Machine-learning estimates, not calculations

Formula & Theory & Remark & Work of separation [J/m2] \\
\hline
ScAs (100) deposited on LaMg (100) & surrogate r2SCAN+rVV10 & - & 1.63 \\
CaZrO$_{3}$ (001) (orthorhombic perovskite structure) covered by Re (0001) & surrogate r2SCAN+rVV10 & this method failed a lab check: a work of adhesion's change between two substrates & 1.61 \\
hexagonal GaN (10$\bar{1}$0) deposited on AlInN$_{2}$ (110) [wurtzite (10-10)] & surrogate r2SCAN+rVV10 & - & 3.73 \\
Cr$_{3}$C$_{2}$ (101) deposited on Mo$_{2}$B (211) & surrogate r2SCAN+rVV10 & - & 5.32 \\
PdS (101) deposited on Ca$_{3}$PN (110) & surrogate r2SCAN+rVV10 & - & 2.02 \\
Ho (10$\bar{1}$0) deposited on NaLuS$_{2}$ (10$\bar{1}$4) & surrogate r2SCAN+rVV10 & this method failed a lab check: work of separation & 1.12 \\
SrPd$_{2}$ (110) deposited on orthorhombic CaSnO$_{3}$ (100) & surrogate r2SCAN+rVV10 & this method failed a lab check: work of separation & 1.97 \\
ZnGa$_{2}$O$_{4}$ (001) (spinel structure) covered by Ni (001) & surrogate r2SCAN+rVV10 & this method failed a lab check: a work of adhesion's change between two substrates & 1.73 \\